Surrogate-model predictions

## AgScO₂ (011̄2) grown on LaSF (001)
surrogate r2SCAN+rVV10 results
work of separation: 0.87 J/m²

## TaN (101̄1) (P6̄m2) grown on ZrSi₂ (010)
surrogate r2SCAN+rVV10 results
work of separation: 4.32 J/m²

## Ta₂Si (211) grown on NaI (110)
surrogate r2SCAN+rVV10 results
remark: this method failed a lab check: work of separation
work of separation: 0.66 J/m²

## La₃TaO₇ (110) grown on CaZn₂P₂ (0001)
surrogate r2SCAN+rVV10 results
work of separation: 1.39 J/m²